# A fitted model's guesses for known or invented materials (not first-principles results)

ML-DFT (r2SCAN) predicts that AlCa₃N₃ (Cmcm, #63) (300 K) has a four phonon percent of heat carrying phonons scattering of 7.5.
ML-r²SCAN+U shifted to the HSE06 gap predicts that Mn3In3AsP8RhO32 (Pm) has a refractive index at long wavelengths of 1.79.